Machine-learning estimates for materials that may not exist (not first-principles results).

[ML-r2SCAN] tetragonal Co2 Ge3 (space group I4/mmm): largest atomic moment = 0.5 μB
[ML-r²SCAN with spin–orbit coupling] orthorhombic O10 Te4 Zn2 (space group Pnma): valence spin splitting coefficient α = 0.000 eV Å
[ML-r2SCAN] orthorhombic Ag1 Pt1 Th1 (space group Cmcm): sunlight absorbed by an opaque piece = 45 %
[ML-r²SCAN shifted to the HSE06 gap] kononovite (NaMg(SO₄)F): onset of direct absorption at 10 per μm = 9.6 eV
[ML-r2SCAN] Mg9Sb3AsP2 (space group P-1): Debye temperature of the mean phonon frequency = 368 K
[ML-r²SCAN+rVV10] hexagonal lithium bromide (space group P6₃mc), (101̄0) surface: estimated gap at face = 5.5 eV
[ML-r2SCAN] LaPdIn (space group Imma): hydrostatic bulk modulus = 81 GPa
[ML-r²SCAN+rVV10 shifted to the HSE06 gap] monoclinic ordered CsPuBr₂.₅Cl₂.₅ (space group C2/c): estimated onset above band gap = 0.10 eV
[ML-r²SCAN+U] monoclinic Mg7 Mn1 O10 V2 (space group C2/m): elastic constant (C11) = 325 GPa
[ML-r²SCAN+rVV10] CuPd(110) on tantalum hemicarbide (011̄1) (remark: this method failed a lab check): contact angle = 21 degrees
[ML-r2SCAN] tetragonal B4 Cd1 Hf2 Rh1 (space group I4mm): net magnetic moment = 0.00 μB per atom
[ML-r²SCAN+rVV10] rhombohedral H6 Hf1 Li2 O6 (space group R3̄): estimated least direct gap slope with log volume = -2.0 eV
[ML-r2SCAN] tetragonal Ce1 Fe1 Ga6 (space group P4/mmm): volume = 18 Å³ per atom
[ML-r²SCAN+U] trigonal Ac3 N9 Na1 Sr2 (space group P3̄m1): volume = 16 Å³ per atom
[ML-r2SCAN] tetragonal Mg1 Ni1 Si1 (space group P4/nmm): elastic constant (C11) = 173 GPa
[ML-r²SCAN and HSE06] SrCu(SeO3)2 (space group C2/c): reflectance below the gap = 0.08
[ML-r²SCAN+rVV10 shifted to the HSE06 gap] trigonal Ca1 Mg5 Sb4 (space group P3̄m1): birefringence at long wavelengths = 0.09
[ML-r²SCAN+rVV10] triclinic Pr1 Rb1 Se4 Si1 (space group P1̄) (remark: 4f levels left out): estimated least direct gap slope with log volume = 1.5 eV
[ML-r2SCAN] monoclinic Ag1 O5 Sb1 Sn1 (space group C2/m): distance to the next valence band = 0.08 eV
[ML-r²SCAN+rVV10] Pb(001) on NaTaO3(010) (orthorhombic perovskite structure): spacing = 2.6 Å
[ML-r²SCAN+rVV10] triclinic Ag6 In5 Na4 Te20 Tl5 (space group P1̄): estimated band gap with spin-orbit coupling = 0.5 eV
[ML-r²SCAN with HSE06 band edges] monoclinic Bi2 O6 S1 (space group C2/c), silicon-for-bismuth substitution (Si(Bi)), in the growth limit that most favours this defect (remark: further charges may be stable): formation energy with Fermi level at valence band top (charge -1) = 6.6 eV
[ML-r2SCAN] orthorhombic Ba1 Ge2 Mn1 (space group Immm): resistivity times mean free path along best axis = 24 ×10⁻¹⁶ Ω m²
[ML-r²SCAN+U] cubic F6 Ni2 O1 Sr2 (space group Fd3̄m), temp. 300 K: frequency below which heat is carried (90%) = 233 cm-1